Note: every value here is a machine-learned estimate of the named method's result; none was calculated or measured. Some random noise has been added.

We report the ML-estimated r2SCAN+rVV10 impurity-modified work of separation for a film of Bi(0001) on TiSi2(010) (C49 structure) with 2.00 ML of N at the interface (remark: this method has passed no lab check, and failed one on pairs that react) as 0.6 J/m2.
The ML-estimated r2SCAN data give the interface segregation energy (lowest-energy interface site minus semiconductor bulk site) for Te on a host lattice site in the interfacial region of amorphous Y2O3/SiGe(001) (remark: an idealized interface; a learned potential made the glass) as about -1.60 eV.
Next is a film of Ru(0001) on LiF(001) (rock salt structure) with 1/4 ML of Zr at the interface (remark: not checked against measurements), where ML-estimated r2SCAN puts the relaxed separation work at 0.8 J/m².
For a system consisting of the Sb/Ge(110) heterointerface hosting a single Zn atom replacing Ge (remark: an idealized interface), the ML-estimated r2SCAN interfacial segregation energy (energy at the preferred interface site, taking the semiconductor interior as zero) is -0.5 eV.
Note on Pd at an interstitial site adjacent to a single Ru atom replacing Ge in GeO2 (P42/mnm): association energy (energy released on pairing, with all species neutral) with ML-estimated HSE06 is 3.1 eV.
